Task: estimate the ML-DFT-r2SCAN result for the In_Sr + Sr_In antisite pair in Sr4In2C [I41/amd] (charge: 0).
Answer: site-exchange energy for two neighboring atoms 2.3 eV

Q: What does ML-DFT-r2SCAN give for Sn3GeS8 [Immm]?
A: The formation energy from the elements is -0.4 eV/atom.

Q: What does ML-r2SCAN+rVV10 give for amorphous La2O3-ZrO2 (molar ratio 36.1:63.9) (remark: a learned potential made the glass)?
A: The density ρ is 5.9 g cm⁻³.

Q: What does ML-r2SCAN+rVV10 give for a film of NiAl(110) on Al-terminated Ti3AlC2(0001) (remark: this method failed a lab check)?
A: The work of separation is 2.9 J/m2.